Machine-learning estimates, not calculations

When an As atom occupying an O site paired with a P atom occupying a Ge site in rutile GeO2 is calculated with ML-HSE06, the binding energy (positive if they attract) (between neutral defects) is 2.48 eV.
We ran surrogate DFT (r2SCAN) on interstitial vanadium diffusion in zinc blende InP (2+ charge state) and found that its migration barrier is 1.38 eV.